Pb(111) deposited on AlF3(10−10) by ML-r2SCAN+rVV10 with HSE06 band edges → Ec − EF at the interface 1.60 eV
NiAl(110) deposited on α-cristobalite-structured SiO2(111) by ML-r2SCAN+rVV10 with HSE06 band edges → Ec − EF at the interface 4.49 eV
Ca(111) deposited on BaF2(111) by ML-r2SCAN+rVV10 with HSE06 band edges → Ec − EF at the interface 1.31 eV
CoAl(110) deposited on rutile-structured TiO2(100) by ML-r2SCAN+rVV10 with HSE06 band edges → Ec − EF at the interface 0.34 eV
Ag(111) deposited on corundum-structured Ga2O3(0001) by ML-r2SCAN+rVV10 with HSE06 band edges → Ec − EF at the interface 1.97 eV
Au(111) deposited on MgTiO3(10−14) by ML-r2SCAN+rVV10 with HSE06 band edges → Ec − EF at the interface 1.78 eV
Pd(111) deposited on 4H-structured SiC(11−20) by ML-r2SCAN+rVV10 with HSE06 band edges → Ec − EF at the interface 1.77 eV
Tl(0001) deposited on zinc blende-structured SiC(110) by ML-r2SCAN+rVV10 with HSE06 band edges → Ec − EF at the interface 0.57 eV
V(110) deposited on CaO(001) by ML-r2SCAN+rVV10 with HSE06 band edges → Ec − EF at the interface 1.26 eV
Cu(001) on SnO2(100) (rutile structure) by ML-r2SCAN+rVV10 with HSE06 band edges → Ec − EF at the interface -0.35 eV
RuAl(110) on K-ended KMgF3(001) (cubic perovskite structure) by ML-r2SCAN+rVV10 with HSE06 band edges → Ec − EF at the interface 4.90 eV
CuPd(110) deposited on Hf-terminated SrHfO3(101) by ML-r2SCAN+rVV10 with HSE06 band edges → Ec − EF at the interface 3.05 eV
W(110) on KMgF3(110) (cubic perovskite structure) by ML-r2SCAN+rVV10 with HSE06 band edges → Ec − EF at the interface 3.19 eV
W(110) on BP(110) (zinc blende structure) by ML-r2SCAN+rVV10 with HSE06 band edges → Ec − EF at the interface 1.24 eV
Pd(111) deposited on NaCl(110) by ML-r2SCAN+rVV10 with HSE06 band edges → Ec − EF at the interface 3.08 eV
Ti(0001) on Sn-ended SrSnO3(010) (orthorhombic perovskite structure) by ML-r2SCAN+rVV10 with HSE06 band edges → Ec − EF at the interface 0.13 eV